# Neural-network predictions for possibly hypothetical materials

tetragonal Cd1 Mg1 Se4 Zn2 in I4̄2m by ML-r²SCAN+rVV10 and r²SCAN → hole polaron mass 0.80 m_e
triclinic B1 In1 O7 Ra1 Te1 in P1 by ML-r2SCAN → hole polaron mass 17.6 m_e
rhombohedral Al4 As4 Se1 Zn1 in R3m by ML-r2SCAN → hole polaron mass 0.78 m_e
Ce2SeO6 in P212121 by ML-r2SCAN → hole polaron mass 12.3 m_e
orthorhombic selenium disulfide in P2₁2₁2₁ by ML-r2SCAN → hole polaron mass 1.67 m_e
Sr5MgS6 in P31m by ML-r²SCAN+rVV10 and r²SCAN → hole polaron mass 1.74 m_e
Mg3Ga2S6 in R3 by ML-r2SCAN → hole polaron mass 4.0 m_e
monoclinic Cs1 P2 S7 Sb1 in C2 by ML-r²SCAN+rVV10 and r²SCAN → hole polaron mass 4.7 m_e
monoclinic Bi1 S3 Sc1 in P2₁/m by ML-r²SCAN+rVV10 and r²SCAN → hole polaron mass 0.87 m_e
orthorhombic Ba4 O11 Sr4 U1 in Pnma by ML-r2SCAN → hole polaron mass 7.5 m_e
orthorhombic tellurium disulfide in Ima2 by ML-r2SCAN → hole polaron mass 0.83 m_e
Th2GaSbSe4 in Pmna by ML-r2SCAN → hole polaron mass 0.41 m_e